Within ML-r²SCAN, Nb3VAs4P4 [Fmm2] is found to have a lowest volume plasmon energy Ep of 20.9 eV.
Within ML-r²SCAN, SnAuSr2 [P21/m, #11] is found to have a lowest volume plasmon energy Ep of 10.2 eV.
GaZn3Ti2Hf3Tb [P-4, #81] was studied in ML-r²SCAN, where its lowest volume plasmon energy Ep equals 15.2 eV.
Within ML-r²SCAN, Ca8NiAu2 [C2/m] is found to have a lowest volume plasmon energy Ep of 8.3 eV.
Within ML-r²SCAN, YNb3C3 [P1] is found to have a lowest volume plasmon energy Ep of 19.3 eV.
Within ML-r²SCAN, AlAuCe [P4/nmm, #129] is found to have a lowest volume plasmon energy Ep of 12.5 eV.
CoIr4Pt [P4/mmm] was studied in ML-r²SCAN, where its lowest volume plasmon energy Ep equals 16.2 eV.
Within ML-r²SCAN, MgY4Pd5 [P4/mmm] is found to have a lowest volume plasmon energy Ep of 10.9 eV.
Pt6CaGe4 [P-6m2, #187] was studied in ML-r²SCAN, where its lowest volume plasmon energy Ep equals 17.5 eV.
Within ML-r²SCAN, Au6YSi2 [P-1, #2] is found to have a lowest volume plasmon energy Ep of 12.4 eV.
Within ML-r²SCAN, CeW2Mn2 [C2/c, #15] is found to have a lowest volume plasmon energy Ep of 14.5 eV.
Li6Pm3Tl2Hg [P-62m] was studied in ML-r²SCAN+rVV10, where its lowest volume plasmon energy Ep equals 11.2 eV.
Within ML-r²SCAN, MnNiN2 [Pmm2, #25] is found to have a lowest volume plasmon energy Ep of 10.3 eV.
Within ML-r²SCAN, Rh8Pd3Ni6Ga16 [P3m1, #156] is found to have a lowest volume plasmon energy Ep of 17.5 eV.
Within ML-r²SCAN, Mg2CaBa4 [R-3m, #166] is found to have a lowest volume plasmon energy Ep of 7.4 eV.
Within ML-r²SCAN, Ga4Rh2Ba3 [C2/m, #12] is found to have a lowest volume plasmon energy Ep of 10.6 eV.
Al3Ga5Sr2 [Ibam, #72] was studied in ML-r²SCAN, where its lowest volume plasmon energy Ep equals 13.0 eV.
Within ML-r²SCAN, Rh4Ru4Al4NbSc3 [P-42m, #111] is found to have a lowest volume plasmon energy Ep of 16.8 eV.
Rh3NbZn2 [P4/mmm, #123] was studied in ML-r²SCAN, where its lowest volume plasmon energy Ep equals 13.7 eV.
In3La2Si2 [C2/m, #12] was studied in ML-r²SCAN, where its lowest volume plasmon energy Ep equals 12.9 eV.
Within ML-r²SCAN, MoZrC2 [R3m, #160] is found to have a lowest volume plasmon energy Ep of 19.0 eV.
PdRuSrP2 [I-4m2, #119] was studied in ML-r²SCAN, where its lowest volume plasmon energy Ep equals 16.2 eV.
YLa3S4 [C2/m, #12] was studied in ML-r²SCAN, where its lowest volume plasmon energy Ep equals 7.7 eV.
Nb5MnPd [P4/mmm, #123] was studied in ML-r²SCAN, where its lowest volume plasmon energy Ep equals 12.0 eV.